Estimates, from a fitted model

Columns: ML-estimated bulk modulus K [GPa]; ML-estimated total thermal conductivity [W/(m K)]
Ag₄Al₂Zn₃O₃ (P6₃), 114, 22.6
Sm₄SiO₈, 148, 1.89
Pt₀.₉Ni₀.₁, 280, 53
Al₄GeC₄, 167, 11.4
NaAsH₂O₂F₄, 23.1, 1.43
Zr₂.₂₆Co₂Sn₀.₇₄, 137, 9.3
YbSrGe₄N₇, 148, 7.4
KO₉P₃Sr, 43.9, 1.30